{"compound": "Ge2 Mg5 S8 Te3 Zn2", "space_group": "#148", "method": "ML-r²SCAN", "heat of formation [eV/atom]": -1.00}
{"compound": "Al4 Sc6 Si1 Zn1", "space_group": "#123", "method": "ML-r²SCAN", "heat of formation [eV/atom]": -0.50}